Formula, Space group, Case, Functional, Result
LaN, "Fm-3m, cubic", (100) surface plane, ML-RPBE, DFT-RPBE adsorption energy E_ads of C 3.23 eV
MgCrIrS4, "P-1, triclinic", (113) surface plane, ML-RPBE, DFT-RPBE adsorption energy E_ads of H -0.29 eV